# Output of a DFT surrogate for real and hypothetical materials (not calculations)

ML-DFT-r2SCAN run on CHf3 in #174 finished: ε_2^inter(1.25 eV) = 24.4
ML-DFT-r2SCAN run on Ni5YZr4 in #123 finished: ε_2^inter(1.25 eV) = 18.7
ML-DFT-r2SCAN run on Cr5InRh4 in #2 finished: ε_2^inter(1.25 eV) = 41.8
ML-DFT-r2SCAN run on Ga5GeRh6 in #65 finished: ε_2^inter(1.25 eV) = 17.9
ML-DFT-r2SCAN run on Ge4Sc3Se8 in #12 finished: ε_2^inter(1.25 eV) = 2.64
ML-DFT-r2SCAN run on CoGa5Sm in #123 finished: ε_2^inter(1.25 eV) = 25.2
ML-DFT-r2SCAN run on Ga2TiRu3 in P4/nmm finished: ε_2^inter(1.25 eV) = 8.1
ML-DFT-r2SCAN run on Cu3Pd24SbY6Zn12 in #6 finished: ε_2^inter(1.25 eV) = 27.3